Estimated by a model fitted to DFT

Crystal & Functional & Work of separation [J/m²] \\
\hline
t-ZrO2 (001) on NdS2 (010) & ML-r2SCAN+rVV10 & 0.94 \\